A fitted model's guesses for real and hypothetical materials (not first-principles results).

When Al at the Cs position (AlCs) in HgCsI₂F in No. 11 is calculated with ML-r2SCAN with HSE06 band edges (remark: further charges may be stable), the E(+/0) - E_VBM is 1.79 eV.
We ran ML-hybrid DFT (HSE06) on a V₂CaO₆(101̄) slab in No. 12 (from the bulk band edges) and found that its IP is 8.89 eV.
We ran ML-DFT (r2SCAN) on In₄AuBa₅ in No. 123 and found that its plasma frequency ωp is 3.85 eV.
When ScPt₃ in contact with InAlP₂(001) is calculated with ML-DFT (r2SCAN), the areal energy density of the interface is 0.32 J/m^2.
We ran ML-r2SCAN+rVV10 with HSE06 band edges on a Bi(0001) contact to monolayer Sb₂Te₃ (remark: this method failed a lab check) and found that its ΦBn is -0.25 eV.
When CsIr2O6 in P-31m is calculated with ML-hybrid DFT (HSE06), the formation enthalpy is -0.85 eV atom⁻¹.
We ran ML-r2SCAN+rVV10 with HSE06 band edges on the Cu₂O(111)/AlAs(110) interface and found that its valence band offset (Cu₂O relative to AlAs) is -0.14 eV.
When AlTh₂Si₂ in No. 127 is calculated with ML-DFT (r2SCAN), the modulus of rigidity is 56 GPa.
When Pd₄Mo₆ReZn₂Ti₉ in No. 123 is calculated with ML-DFT (r2SCAN), the plasma frequency ωp is 3.46 eV.
We ran ML-r2SCAN+rVV10 on the Al₃Sc(111)/Zr-ended orthorhombic perovskite-type CaZrO₃(010) interface (remark: this method failed a lab check) and found that its separation work is 1.32 J/m^2.
We ran ML-DFT (r2SCAN) on Y5GaCo2Cu4Pt5 in I4/mcm and found that its formation enthalpy is -0.74 eV atom⁻¹.
We ran ML-r2SCAN with hybrid band edges on a-Hf₀.₆Ge₀.₄O₁.₇₁N₀.₁₉ deposited on 4H-SiC (remark: a learned potential made the glass; this method failed a lab check) and found that its ΔEc (Hf₀.₆Ge₀.₄O₁.₇₁N₀.₁₉ relative to 4H-SiC) is 0.59 eV.